Estimates from a network trained on simulations for possibly hypothetical materials:

Task: estimate the ML-DFT (r2SCAN) result for amorphous Sb37Te48P15 (remark: a learned potential made the glass).
Answer: static relative permittivity εr 42

Task: estimate the ML-DFT (r2SCAN) result for amorphous silicon aluminum phosphorus oxide (Al/(Si+Al+P) = 0.3, P/(Si+Al+P) = 0.1) (remark: a learned potential made the glass).
Answer: static relative permittivity εr 4.5

Q: What does ML-DFT (r2SCAN) give for amorphous Hf65La23Y12 oxide (remark: a learned potential made the glass)?
A: The static relative permittivity εr is 21.

Task: estimate the ML-DFT (r2SCAN) result for amorphous Ge–Si–Se (64 at.% Ge, 7 at.% Si and 29 at.% Se) (remark: a learned potential made the glass).
Answer: static relative permittivity εr 20

Q: What does ML-DFT (r2SCAN) give for amorphous hafnium magnesium oxide (Mg/(Hf+Mg) = 0.35) (remark: a learned potential made the glass)?
A: The static relative permittivity εr is 17.

Q: What does ML-DFT (r2SCAN) give for amorphous Ge–As–Te–Se (32 at.% Ge, 5 at.% As, 24 at.% Te and 39 at.% Se) (remark: a learned potential made the glass)?
A: The static relative permittivity εr is 14.

Task: estimate the ML-DFT (r2SCAN) result for amorphous AlSiON (33.9 at.% Al, 8 at.% Si, 40.7 at.% O and 17.4 at.% N) (remark: a learned potential made the glass).
Answer: static relative permittivity εr 9

Task: estimate the ML-DFT (r2SCAN) result for amorphous Ni65Al35 oxide (remark: a learned potential made the glass).
Answer: static relative permittivity εr 11

Task: estimate the ML-DFT (r2SCAN) result for amorphous tellurium silicon germanium oxide (Te₀.₅₆Si₀.₂₈Ge₀.₁₆O₂) (remark: a learned potential made the glass).
Answer: static relative permittivity εr 12

Task: estimate the ML-DFT (r2SCAN) result for amorphous tantalum germanium oxide (Ge/(Ta+Ge) = 0.32) (remark: a learned potential made the glass).
Answer: static relative permittivity εr 14

Q: What does ML-DFT (r2SCAN) give for amorphous tantalum hafnium lanthanum oxide (Hf/(Ta+Hf+La) = 0.18, La/(Ta+Hf+La) = 0.16) (remark: a learned potential made the glass)?
A: The static relative permittivity εr is 19.

Task: estimate the ML-DFT (r2SCAN) result for amorphous AlSiON (40.3 at.% Al, 2.1 at.% Si, 43.2 at.% O and 14.4 at.% N) (remark: a learned potential made the glass).
Answer: static relative permittivity εr 9

Task: estimate the ML-DFT (r2SCAN) result for amorphous Zr54Ta37Mo9 oxide (remark: a learned potential made the glass).
Answer: static relative permittivity εr 21

Task: estimate the ML-DFT (r2SCAN) result for amorphous HfLaYON (20.6 at.% Hf, 9.3 at.% La, 8.9 at.% Y, 46.5 at.% O and 14.7 at.% N) (remark: a learned potential made the glass).
Answer: static relative permittivity εr 22

Q: What does ML-DFT (r2SCAN) give for amorphous silicon boron aluminum sodium oxide (B/(Si+B+Al+Na) = 0.15, Al/(Si+B+Al+Na) = 0.09, Na/(Si+B+Al+Na) = 0.05) (remark: a learned potential made the glass)?
A: The static relative permittivity εr is 4.2.

Task: estimate the ML-DFT (r2SCAN) result for amorphous AlZrON (37.9 at.% Al, 6.2 at.% Zr, 29.7 at.% O and 26.3 at.% N) (remark: a learned potential made the glass).
Answer: static relative permittivity εr 12